Q: What does ML-r2SCAN+rVV10 give for C16H6CuN8 [No. 2]?
A: The G-modulus is 6.1 GPa.

Task: estimate the ML-r2SCAN meta-GGA result for Rh2PtBi4(110) [No. 43].
Answer: specific surface energy 0.65 J m-2